Surrogate-model predictions

[surrogate HSE06] α-Al2O3, nearest-neighbor pair of substitutional Si on the Al sublattice and a Lu_Al substitution (remark: shallow levels aren't counted): transition level above valence band (-1/-3) = 7.68 eV